# A fitted model's guesses for known or invented materials (not calculations)

With ML-HSE06, on the structure from r2SCAN+U, we obtain for GdAlO3 (Pnma) a high-frequency relative permittivity of 3.88.
With ML-DFT-HSE06, we obtain for La3GeO2N3 (C222) a high-frequency relative permittivity of 5.75.